Surrogate-model predictions

Sulfur migration by the interstitial mechanism in WSe2 (P63/mmc) (bulk 2H, charge 0) was studied in estimated r2SCAN, where its migration barrier equals 1.04 eV.
Zn replacing an Al atom paired with interstitial Ni in wurtzite AlN was studied in ML-HSE06, where its pair binding energy at total charge +1 equals 1.62 eV.